Approximate values: calculated results with some random noise added.

For a Σ11(113) GB in Ir with two H interstitials (sites 1 and 2), substitutional O at the open site and substitutional Si at the compressed site in a 2× supercell, the approximate r2SCAN meta-GGA segregation energy per defect is about -0.89 eV.
As for Mg incorporated on the Sc sublattice paired with a missing Sc atom in cubic scandium oxide, the binding energy (positive if they attract) (Mg_Sc(-1) + v_Sc(0) → Mg_Sc–v_Sc(-1)) with approximate HSE06 hybrid DFT comes out at about -0.23 eV.
With exchange and correlation described by approximate r2SCAN meta-GGA, the unrelaxed work of separation for a Ni<sub>3</sub>Ru gate on amorphous HfSiO<sub>4</sub> (remark: a learned potential made the glass) is about 1.32 J/m².
Q: What is the approximate HSE06 hybrid DFT transition level above valence band (0/-1) for Ca incorporated on the Al sublattice paired with S incorporated on the N sublattice in wurtzite aluminum nitride (P6<sub>3</sub>mc, no. 186) (remark: at or just beyond a band edge in HSE06)? A: about 5.2 eV.
The predicted top of the highest hop in which the guest moves for diffusion of Zn-site Sn via Zn vacancies in zinc-blende ZnS (neutral), using approximate HSE06 hybrid DFT, is 1.38 eV.
[approximate r2SCAN with HSE06 band edges] The hole barrier for Al on top of 6H-SiC(000-1) (remark: this method failed its lab check) is about 1.48 eV.
Approximate HSE06 hybrid DFT | Li incorporated on the Zn sublattice paired with Li incorporated on the Zn sublattice in wurtzite zinc oxide (remark: a level of Li_Zn(0) may be missing; Li_Zn probably holds its hole too weakly here) | binding energy (positive if they attract) (between neutral defects) | about 0.70 eV
With exchange and correlation described by approximate r2SCAN meta-GGA, the upper bound on the migration barrier (in all three dimensions) for interstitial Mn (Mn<sub>i</sub>) diffusion in rhombohedral yttrium oxyfluoride (+3 charge state, unpaired electrons: 4) (remark: r2SCAN's barrier changed by +0.32 eV from the smaller supercell to the larger, so it may not be converged in the cell's size; In r2SCAN a form with the displaced host atom further from the guest, or the host further rearranged, lies up to 0.4 eV below the lowest compact form; In r2SCAN the search met a form with two or more host atoms on other elements' sites, 2.9 eV under the path's top; The r2SCAN search in 96 sites also met a path whose top is at only about 2.0 eV; The lowest form's or the saddle's largest moves, in the smaller cell and then in HSE06, add up to over 0.8 Å, so HSE06's value is less sure) is 4.0 eV.
Note that the approximate HSE06 hybrid DFT metastable transition level below conduction band (+3/+2) for N on O's site next to a vacancy of O in HfO2 (Pca21) (remark: a level of N_O–v_O may be missing) is about 3.78 eV.
The value we adopt for the approximate r2SCAN meta-GGA migration barrier (within the (0 0 1) plane) of interstitial Fe (Fe<sub>i</sub>) diffusion in wurtzite gallium nitride (+2 charge state, unpaired electrons: 4) is about 0.7 eV.
Within the approximate HSE06 hybrid DFT approximation, the binding energy (positive if they attract) (Fermi level at mid-gap) for interstitial H next to interstitial H in CuAu-I ordered InGaAs2 (P-4m2, an ordered alloy) takes the value 0.76 eV.
With exchange and correlation described by approximate r2SCAN meta-GGA, the segregation energy per defect for the W Σ19(116) GB with Cl_W at the loose site is -3.16 eV.
For the transition level above valence band (-2/-3) of Be on Ga's site next to a vacancy of Ga in zinc-blende GaAs (F-43m) (remark: Be_Ga–v_Ga can rearrange into a lower defect), approximate r2SCAN meta-GGA yields 0.78 eV.
In the approximate r2SCAN meta-GGA description of N_Ge or N_Si at the interface between Si and the Si<sub>0.75</sub>Ge<sub>0.25</sub>(001) substrate (1.66×10¹⁴ cm⁻²) (remark: another sort of site lies lower; the alloy is an ordered stand-in; a nearly equal site gives another shift), the energy relative to the main interface site (in place of Si, in the third atomic layer of Si0.75Ge0.25) is about 0.0 eV.
Within approximate r2SCAN+rVV10, the work of separation for NiSi(001) [Pnma] grown on Ti<sub>2</sub>GaC(0001) [P6<sub>3</sub>/mmc] comes to 4.4 J/m².
